# Values estimated by a neural network for possibly hypothetical materials (not first-principles results)

With ML-DFT (r2SCAN), we obtain for triclinic F₆GeTi in P1̄, triclinic a mh* (DOS) of 3.21 mₑ.